Be(0001) on In2O3(110) (bixbyite structure) by ML-r2SCAN+rVV10 (remark: this method failed a lab check) -> separation work 1.9 J/m^2
Ba2LaAg5S6 [C2/m], (30-2)-oriented surface, from the bulk band edges by ML-DFT-HSE06 -> ionization energy 5.2 eV